the ZnSe/GaP0.6875As0.3125 heterojunction, pseudomorphic on GaP(001) was studied in ML-HSE06+SOC (remark: this method failed a lab check), where its electron barrier from the first layer into the second equals 0.13 eV.
amorphous 68.8SiO2-25.4SrO-5.8B2O3 (mol%) was studied in ML-r²SCAN with HSE06's shift (remark: a learned potential made the glass; this method failed a lab check), where its predicted Tauc gap equals 6.54 eV.
Li2Pt5Ge (Immm) was studied in ML-r²SCAN, where its energy of formation equals -0.51 eV/atom.
Within ML-RPBE, a (110)-oriented surface of GeS3 (P-4m2, no. 115) is found to have an adsorption energy of OH by RPBE of 0.90 eV.